# Approximate values from a learned model (not simulated directly)

At the ML-DFT-r2SCAN level, Ca7H12Br2 (P-6) shows a hole mass of 4 m0.
According to ML-r2SCAN+U, RhGaO3 (01-12) (R-3) has a specific surface energy of 1.5 J/m².
According to ML-DFT-r2SCAN, HgIr2Tm2 (211) (P4/mbm) has a specific surface energy of 1.3 J/m².
According to ML-DFT-r2SCAN, amorphous Si74Hf26 oxynitride with 48% N (remark: a learned potential made the glass) has a DC dielectric constant of 10.
At the ML-r2SCAN+rVV10 with HSE06 band edges level, Pm-3m YZn(110) on R-3m AgScO2(01-12) (remark: this method failed a lab check) shows an n-type SBH of 0.8 eV.
At the ML-r2SCAN+rVV10 level, Mg(0001) on Ni2Si(210) (Co2Si structure) (remark: this method failed a lab check) shows a work of separation W_sep of 2.4 J/m².
At the ML-DFT-r2SCAN level, Ba2LaSm3Mg6Tl3 (I4/mmm) shows a ΔEf of -0.3 eV per atom.
At the ML model of the study of a defect (r2SCAN, against HSE06's band edges) level, substitutional Nb on the Ti site in Ti2ON2 (P1) (remark: further charges may be stable) shows a mid-gap defect formation energy in the most favourable chemical-potential limit of -0.1 eV.